# Predictions of a model fitted to DFT for materials that may not exist (not first-principles results)

Ca4Ta2Ge9P2 [Cmmm]
functional: ML-r2SCAN
states at the Fermi level: 0.342 per eV per atom

Y4Ni3RuCr4 [P-4m2, No. 115]
functional: ML-r2SCAN
states at the Fermi level: 0.676 per eV per atom

ScTi2OH [P4/mmm, No. 123]
functional: ML-r2SCAN
states at the Fermi level: 0.452 per eV per atom

LiY7S4 [C2/m, No. 12]
functional: ML-r2SCAN
states at the Fermi level: 0.525 per eV per atom

LaMo2O5 [P4/mmm, No. 123]
functional: ML-r2SCAN
states at the Fermi level: 0.177 per eV per atom

Pd2CuAu3 [R-3m, No. 166]
functional: ML-r2SCAN
states at the Fermi level: 0.345 per eV per atom

SrPd4Au2 [I4/mmm, No. 139]
functional: ML-r2SCAN
states at the Fermi level: 0.386 per eV per atom

Tb2Au2In [R3m, No. 160]
functional: ML-r2SCAN
states at the Fermi level: 0.594 per eV per atom